Task: estimate the ML-r2SCAN result for HfIrZn$_2$ (space group Cmcm, no. 63).
Answer: Debye temperature 258 K

Task: estimate the ML-r2SCAN result for PdSi (space group P4/mmm).
Answer: imaginary permittivity ε″ at 633 nm 18.3

Q: What does ML-r2SCAN give for Mg$_5$Sc$_4$Al$_2$In$_5$ (space group P4/mmm, no. 123)?
A: The imaginary permittivity ε″ at 633 nm is 25.1.

Q: What does ML-r2SCAN give for La$_2$Pd$_3$Ir$_4$Ge (space group P-4m2, no. 115)?
A: The ħω_p (max) is 3.62 eV.

Task: estimate the ML-r²SCAN+rVV10 result for BaMgBe₆Te₈ (space group P2₁2₁2₁).
Answer: vibrational free energy F$_{vib}$ at T = 298 K -11 meV atom⁻¹

Q: What does ML-r2SCAN give for amorphous FeNiB alloy (atomic ratio Fe:Ni:B = 48:26:26) (remark: a learned potential made the glass)?
A: The CN_avg is 12.0.

Task: estimate the ML-r2SCAN result for SrCd$_2$Al$_2$ (space group I4/mmm, no. 139).
Answer: interband imaginary permittivity ε″ at 1.25 eV 14.0

Task: estimate the ML-r2SCAN result for C$_9$H$_{15}$NO$_4$ (space group P-1, no. 2).
Answer: frequency of the highest phonon mode 3317 cm-1

Task: estimate the ML-r2SCAN result for Sc5Ti3N8 (space group I4/mmm).
Answer: reflectance at 633 nm 12.8 %

Task: estimate the ML-r²SCAN+rVV10 result for a-In$_{23.2}$Zn$_{8.4}$Ge$_{5.2}$Sn$_{3.2}$O$_{60}$ (remark: a learned potential made the glass).
Answer: mean bond length 2.083 angstrom

Task: estimate the ML-r2SCAN result for LiBa3IrO6 (space group R-3c).
Answer: estimated SOC-corrected band gap 0.18 eV

Task: estimate the ML-r2SCAN result for Al4In2TcIr4RuRh4 (space group P4/mmm).
Answer: normalized volume derivative of the magnetic moment, (V/M)(dM/dV) 3.94